Crystal; Theory; Remark; ε_s
amorphous B72Si19Pd9 oxide; ML-r2SCAN; a learned potential made the glass; 4.11
amorphous Ti42Cu30La28 oxide; ML-r2SCAN; a learned potential made the glass; 23.2
amorphous Co63Ga20Zr12Zn5 oxide; ML-r2SCAN; a learned potential made the glass; 14.4
amorphous Si55B41Ba4 oxynitride with 61% N; ML-r2SCAN; a learned potential made the glass; 6.24
amorphous 72.4Nb2O5-27.6SiO2 (mol%); ML-r2SCAN; a learned potential made the glass; 18.5
amorphous As18W19Ge13Se50; ML-r2SCAN; a learned potential made the glass; 12.3
amorphous As27Sb14Zr9Se50; ML-r2SCAN; a learned potential made the glass; 18.1
amorphous Mo66Al34 oxide; ML-r2SCAN; a learned potential made the glass; 9.1
amorphous Ga40Ge9Se51; ML-r2SCAN; a learned potential made the glass; 13.4
amorphous Sb12Al13Se75; ML-r2SCAN; a learned potential made the glass; 13.6
amorphous 24.8Al2O3-23.9Ga2O3-22.2La2O3-29.1WO3 (mol%); ML-r2SCAN; a learned potential made the glass; 13.8
amorphous 62.1HfO2-12.6Y2O3-23SiO2-2.3La2O3 (mol%); ML-r2SCAN; a learned potential made the glass; 15.8
amorphous Si0.6Al0.4O1.265N0.357; ML-r2SCAN; a learned potential made the glass; 6.52
amorphous 47.8In2O3-38.8SnO2-11.9ZnO-1.5Ga2O3 (mol%); ML-r2SCAN; a learned potential made the glass; 15.7
amorphous Ta50Se39Te11; ML-r2SCAN; a learned potential made the glass; 18.6
amorphous 46Al2O3-33.6TiO2-20.4HfO2 (mol%); ML-r2SCAN; a learned potential made the glass; 13.8
amorphous Si0.77Zr0.23O0.545N0.97; ML-r2SCAN; a learned potential made the glass; 10.8
amorphous 57.5Al2O3-20.5MgO-17.3GeO2-4.7SiO2 (mol%); ML-r2SCAN; a learned potential made the glass; 8.7
amorphous Ge38As15Se47; ML-r2SCAN; a learned potential made the glass; 15.0
amorphous Sn53Zn36Sb11 oxide; ML-r2SCAN; a learned potential made the glass; 14.6
amorphous Sr0.61B0.39O0.769N0.284; ML-r2SCAN; a learned potential made the glass; 11.3
amorphous 77.3ZrO2-19.6SiO2-3.1Nb2O5 (mol%); ML-r2SCAN; a learned potential made the glass; 18.8
amorphous 23.2Ta2O5-21.7Nb2O5-44.9ZrO2-10.1GeO2 (mol%); ML-r2SCAN; a learned potential made the glass; 19.6
amorphous Ge44Sb4Ga39S13; ML-r2SCAN; a learned potential made the glass; 20.5
amorphous Si0.63Nb0.37O1.616N0.379; ML-r2SCAN; a learned potential made the glass; 9.0
amorphous 83Na2O-5.7P2O5-11.3CaO (mol%); ML-r2SCAN; a learned potential made the glass; 9.0
amorphous 75.4Ta2O5-24.6SnO2 (mol%); ML-r2SCAN; a learned potential made the glass; 18.1
amorphous 69.6ZnO-24.2In2O3-6.2MgO (mol%); ML-r2SCAN; a learned potential made the glass; 13.9
amorphous 74.2TiO2-25.8Al2O3 (mol%); ML-r2SCAN; a learned potential made the glass; 19.6
amorphous Al66Si20Ga14 oxide; ML-r2SCAN; a learned potential made the glass; 7.9
amorphous Si54B46 oxynitride with 6% N; ML-r2SCAN; a learned potential made the glass; 3.75
amorphous 73.7HfO2-11.7La2O3-14.5ZrO2 (mol%); ML-r2SCAN; a learned potential made the glass; 21.1